Predictions of a model fitted to DFT for real and hypothetical materials (not simulated directly)

Sc6CsTe8 (space group P-3, #147), neutral V_{Te} center, in the tellurium-rich limit by ML-r2SCAN+rVV10 -> ΔEf 3.84 eV
PdGa/silicon(001) interface, with Ba segregated at the interface by ML-r2SCAN with HSE06 band edges (remark: this method failed a lab check) -> φBn 0.48 eV
BeZnCuSi4BN8 (space group Pmn21, #31), Ge_{B} center by an ML model of the study of a defect (r2SCAN, against HSE06's band edges) (remark: further charges may be stable) -> mid-gap defect formation energy in the most favourable chemical-potential limit 1.88 eV
AlIn3Ba3 (space group C2/m, #12) by ML-r2SCAN -> ωp 2.05 eV
alpha-cuprous aluminum tetrachloride, Si_{Al} center by ML-DD-RSH-CAM (remark: further charges may be stable) -> charge-state transition level (1+/0) referenced to the VBM 4.34 eV
PtAgNaF6 (space group P-31c, #163) by ML-r2SCAN -> bulk modulus K 39.9 GPa
hafnium oxide with a Cd3La metal gate by ML-r2SCAN (remark: a learned potential made the glass) -> unrelaxed Wad 2.06 J/m^2
amorphous Sb9Se78Te13 by an ML model of a learned potential -> dens. 4.65 g/cm³
osmium(0001)/fluorite-structured ceria(110) by ML-r2SCAN+rVV10 (remark: this method failed a lab check) -> work of separation (WoS) 1.75 J/m^2
Ge2O3 (space group Pnma, #62), (1 0 1) slab by ML-r2SCAN -> E_surf 0.27 J/m^2
LuTaO4 (lutetium tantalate) (space group I41/a, #88) by ML-r2SCAN+U, with HSE06's ε∞ -> static dielectric constant κ 21.8
MgGe2O5 (space group Pnma, #62) by ML-r2SCAN -> ε∞ 3.03